These calculated values have been blurred a little, so none is exact

approximate DFT-HSE06 predicts that Al on Hf's site next to a vacancy of O in HfO2 [Pca21] has an Eb for neutral defects (positive if bound) of 4.57 eV.